| Compound | Space group | System | Method | Remark | Result |
|---|---|---|---|---|---|
| F-43m CuBr(110) on Pnma Ni2Si(100) | - | - | ML-r2SCAN+rVV10 | - | closest atomic contact across the interface 2.3 Å |
| ZnAl2SnO5 | P-3, #147 | - | ML-r2SCAN+rVV10 shifted to the HSE06 gap | - | direct optical absorption onset E_onset at 10 μm⁻¹ 4.4 eV |
| Sr6Ca2Y3Al12SnPt12 | P4mm, #99 | - | ML-r²SCAN | - | Poisson coefficient 0.34 |
| BeSb2 | C2/c, #15 | at 300 K | ML-r²SCAN | - | lattice contribution to the thermal diffusivity 20 mm²/s |
| monoclinic alumina(100) covered by niobium arsenide (101) | - | - | ML-r2SCAN+rVV10 with HSE06 band edges | this method failed a lab check | φ_Bp 4.1 eV |
| Nb3Ga on GaN(000-1) | - | - | ML-r2SCAN with HSE06 band edges | this method failed a lab check | φ_Bp 2.4 eV |
| Ba3TaAl2Sn3Pd3Au3 | R-3m, #166 | - | ML-r²SCAN | - | sound velocity v_T (shear mode) 1.7 km/s |
| CsC | P21/c | - | ML-r²SCAN | - | A_U 1.3 |